ML estimates for possibly hypothetical materials (not first-principles results):

bcc Nb, dilute W impurity | ML-r2SCAN | dissolution energy from the elemental solute -0.05 eV
VNiRhZn (113) surface (P4mm) | ML-r2SCAN | work function φ 4.40 eV
LuBO3 (R-3c) | ML-r²SCANh | static dielectric constant ε0 10.8
Al5As3Se3 (Pmm2) | ML-r2SCAN | electronic dielectric permittivity εel (r2SCAN meta-GGA) 6.63
CaSrCuZn (Amm2) | ML-r2SCAN | predicted band gap Eg 0.00 eV
LaMg9C3 (C2/m) | ML-r2SCAN | B0 54 GPa
GeIr3 (Cm) | ML-r2SCAN | predicted band gap Eg 0.00 eV
BaPb2O2S (P21/m) | ML-HSE06 | high-frequency dielectric constant 5.31